Surrogate-model predictions

diamond cubic Si in Fd3̄m, #227, gallium-selenium pair (Ga_Si–Se_Si) | ML-estimated DFT-HSE06 | binding energy (positive if they attract) (Ga_Si(-1) + Se_Si(+1) → Ga_Si–Se_Si(0)) 0.99 eV
BN in F4̄3m, #216, fluorine-lithium pair (Fᵢ–Liᵢ) | ML-predicted DFT-HSE06 | binding energy (positive if they attract) (Fermi level at the valence band's top) 0.02 eV
4H-SiC, tellurium-vacancy pair (Te_Si–V_Si) | estimated DFT-HSE06 (remark: shallow levels aren't counted) | transition level above valence band (0/-1) 2.07 eV
monoclinic HfO₂, nitrogen-vacancy pair (N_O–V_Hf) | estimated DFT-HSE06 (remark: shallow levels aren't counted) | transition level below conduction band (-3/-5) 2.43 eV
sapphire (Al₂O₃), magnesium-magnesium pair (Mg_Al–Mg_Al) | ML-DFT-HSE06 (remark: shallow levels aren't counted) | transition level above valence band (0/-1) 0.9 eV
fcc Rh, diffusion of the Ga_Rh-V_Rh complex | ML-predicted DFT-r2SCAN | migration barrier 1.71 eV
hexagonal La₂O₃, indium-rhenium pair (In_La–Re_La) | ML-DFT-HSE06 | binding energy (positive if they attract) (In_La(-2) + Re_La(-1) → In_La–Re_La(-3)) 0.35 eV
garnet Y₃Al₅O₁₂, molybdenum hopping between interstitial positions, q=+2 | ML-DFT-HSE06 | migration barrier 1.23 eV
wurtzite GaN in P63mc, Cd on Ga's site next to Nb on Ga's site | estimated DFT-HSE06 (remark: shallow levels aren't counted) | transition level above valence band (+1/0) 2.54 eV
MgO in Fm3̄m, #225, vacancy-vacancy pair (V_O–V_O) | ML-predicted DFT-HSE06 | binding energy (positive if they attract) (Fermi level at mid-gap) -0.28 eV
monoclinic ZrO₂, fluorine-oxygen pair (Fᵢ–Oᵢ) | estimated DFT-HSE06 | binding energy (positive if they attract) (F_i(-1) + O_i(0) → F_i–O_i(-1)) 0.32 eV
ZB GaAs, sulfur-nitrogen pair (S_As–Nᵢ) | ML-estimated DFT-HSE06 | binding energy (positive if they attract) (S_As(+1) + N_i(-1) → S_As–N_i(0)) 0.88 eV